Estimates for ideal, clean interfaces

| Formula | Functional | Interfacial work of separation [J/m2] |
|---|---|---|
| hexagonal NiAs(10$\bar{1}$0)/monoclinic NbTe$_{2}$(20$\bar{1}$) interface | ML-estimated r²SCAN+rVV10 | 0.47 |